formula & symmetry & case & method & result \\
\hline
Y2SiCl6 & Fm-3m & - & ML-GW (G0W0 from r2SCAN) & predicted VBM–CBM gap 2.48 eV \\
CdThV2O8 & C2 & (010) surface, from the bulk band edges & ML-hybrid DFT (HSE06) & IP 8.74 eV \\